Estimated by a model fitted to DFT

We ran surrogate HSE06 on Ge on Ga's site next to Zn on Ga's site in wurtzite GaN and found that its binding energy with pair and constituents neutral is 3.38 eV.
We ran estimated HSE06 on the first-neighbour pair formed by Li at an interstitial site and a single Al vacancy in θ-Al2O3 and found that its binding energy of the 0 complex is 1.86 eV.
When interstitial Pd atoms, q = +1 in polar orthorhombic HfO2 is calculated with surrogate r2SCAN, the rate-limiting migration barrier is 1.73 eV.
When interstitial Fe beside F substituting for C in 4H-SiC (space group P63mc) is calculated with ML-estimated HSE06 (remark: shallow levels aren't counted), the E(+1/0) − E_VBM is 2.3 eV.
When N on O's site next to interstitial O in alpha-quartz SiO2 (space group P3221) is calculated with ML-predicted HSE06, the binding energy, neutral complex from neutral partners is 2.02 eV.
When Be on Ga's site next to Sc on Ga's site in β-Ga2O3 is calculated with surrogate HSE06 (remark: shallow levels aren't counted), the transition level above valence band (0/-1) is 1.17 eV.
When Mg on Si's site next to Te on N's site in beta-Si3N4 (space group P63/m) is calculated with ML-estimated HSE06, the fixed-charge binding energy for Mg_Si(-2) + Te_N(-1) → Mg_Si–Te_N(-3) is -0.24 eV.
When a complex of Sb substituting for Zr and the Zn-on-Zr substitution at nearest-neighbour separation in HfZrO4 (space group Pc) (an ordered alloy) is calculated with ML-predicted HSE06, the binding energy of the -4 complex is -0.2 eV.
When Na on the Zr sublattice adjacent to S occupying one O site in zircon, ZrSiO4 is calculated with surrogate HSE06, the binding energy (positive if they attract) (Na_Zr(-1) + S_O(+4) → Na_Zr–S_O(+3)) is 4.93 eV.